Surrogate-model predictions

{"formula": "TiN(100) [Fm-3m] on a SrGd2O4(100) [Pnma] substrate", "xc": "ML-predicted r2SCAN+rVV10", "remark": "this method failed a lab check: work of separation", "interface separation energy [J m-2]": 0.7}
{"formula": "Pnma NaMgF3(001) on I-4 BAsO4(100)", "xc": "ML-predicted r2SCAN+rVV10", "interface separation energy [J m-2]": 0.54}
{"formula": "Pnnm NiSb2(110) on P4mm BaTiO3(110)", "xc": "ML-predicted r2SCAN+rVV10", "remark": "this method failed a lab check: work of separation", "interface separation energy [J m-2]": 0.81}
{"formula": "Ti2N(101) with a NiAl(110) overlayer", "xc": "ML-predicted r2SCAN+rVV10", "remark": "this method has passed no lab check, and failed one on pairs that react", "work of interfacial separation per unit area [J m-2]": 2.76}